Surrogate-model predictions

orthorhombic Sr<sub>3</sub>As<sub>4</sub> (110)/tetragonal Rb<sub>2</sub>HgO<sub>2</sub> (001) junction by surrogate r²SCAN+rVV10 -> work of separation 0.34 J/m²
hexagonal NbN (10-10)/hexagonal PdTe (10-10) junction by surrogate r²SCAN+rVV10 -> work of separation 0.42 J/m²
hexagonal Hf<sub>5</sub>Ge<sub>3</sub> (10-11)/orthorhombic Zr<sub>3</sub>AlN (001) junction by surrogate r²SCAN+rVV10 -> work of separation 2.91 J/m²
cubic BaMoO<sub>3</sub> (100)/ilmenite-type CaSnO<sub>3</sub> (0001) junction by surrogate r²SCAN+rVV10 (remark: this method failed a lab check: work of separation) -> work of separation 1.28 J/m²
B-terminated aluminium diboride-structured MgB<sub>2</sub> (10−14) with a Sc (0001) overlayer by surrogate r²SCAN+rVV10 (remark: this method has passed no lab check, and failed one on pairs that react) -> work of separation 2.92 J/m²
hexagonal Ti (10-10)/FeB-type TiB (001) junction by surrogate r²SCAN+rVV10 -> work of separation 5.58 J/m²
hexagonal BeO (10-10)/cubic CaSe (100) junction by surrogate r²SCAN+rVV10 -> work of separation 1.07 J/m²
cubic ZrB<sub>12</sub> (111)/L12 NbRh<sub>3</sub> (111) junction by surrogate r²SCAN+rVV10 -> work of separation 5.93 J/m²
trigonal SrZn<sub>2</sub>P<sub>2</sub> (0001)/cubic RbBr (100) junction by surrogate r²SCAN+rVV10 -> work of separation 0.37 J/m²
Li(110) on WSi2(101) (molybdenum disilicide structure) by surrogate r²SCAN+rVV10 (remark: this method has passed no lab check, and failed one on pairs that react) -> work of separation 2.28 J/m²
cubic V<sub>3</sub>Ge (100)/hexagonal Mg (0001) junction by surrogate r²SCAN+rVV10 -> work of separation 1.98 J/m²
hexagonal ZrB<sub>2</sub> (0001)/cubic Mg<sub>2</sub>Sn (111) junction by surrogate r²SCAN+rVV10 (remark: this method failed a lab check: work of separation) -> work of separation 1.94 J/m²
CuAu-type NbIr (110)/ReO3-type ScF<sub>3</sub> (100) junction by surrogate r²SCAN+rVV10 (remark: this method failed a lab check: work of separation) -> work of separation 0.89 J/m²
Pnma Sr2Sn(001) on P41212 MgAs4(101) by surrogate r²SCAN+rVV10 -> work of separation 1.27 J/m²
orthorhombic Mo<sub>2</sub>C (010)/orthorhombic Si<sub>2</sub>N<sub>2</sub>O (110) junction by surrogate r²SCAN+rVV10 (remark: this method failed a lab check: work of separation) -> work of separation 2.92 J/m²
tetragonal MoSi<sub>2</sub> (101)/cubic MgAu (100) junction by surrogate r²SCAN+rVV10 -> work of separation 2.48 J/m²
Cmcm NaAlF4(010) on Fm-3m SnF3(100) by surrogate r²SCAN+rVV10 -> work of separation 0.3 J/m²
Pm-3m ZrRu(111) on Fm-3m Pd(100) by surrogate r²SCAN+rVV10 -> work of separation 4.3 J/m²
tetragonal Hf<sub>3</sub>Si<sub>2</sub> (100)/cubic Ir (110) junction by surrogate r²SCAN+rVV10 -> work of separation 5.93 J/m²
hexagonal VB<sub>2</sub> (10-11)/orthorhombic Ag<sub>2</sub>SO<sub>4</sub> (001) junction by surrogate r²SCAN+rVV10 (remark: this method failed a lab check: work of separation) -> work of separation 1.34 J/m²
Fe2P-type Pd<sub>2</sub>Si (0001)/hexagonal ZrB<sub>2</sub> (0001) junction by surrogate r²SCAN+rVV10 -> work of separation 4.62 J/m²
cubic Laves phase ScNi<sub>2</sub> (110)/tetragonal KInTe<sub>2</sub> (110) junction by surrogate r²SCAN+rVV10 (remark: this method failed a lab check: work of separation) -> work of separation 2.08 J/m²
Ir(001) on MoN(0001) (δ-MoN structure) by surrogate r²SCAN+rVV10 (remark: this method has passed no lab check, and failed one on pairs that react) -> work of separation 3.97 J/m²
hexagonal Mg (0001)/hexagonal WC (10-11) junction by surrogate r²SCAN+rVV10 -> work of separation 2.62 J/m²